At the ML-DFT (r2SCAN) level, a (113)-oriented surface of orthorhombic Ir$_4$Mo in Fmmm, orthorhombic shows a work function of 5.3 eV. At the ML-DD-RSH-CAM level, a Cr atom occupying a Li lattice site in triclinic NbLiNa$_2$Si$_4$O$_{12}$ in P$\bar{1}$, triclinic (remark: further charges may be stable) shows a transition level above valence band (0/-1) of 7.3 eV.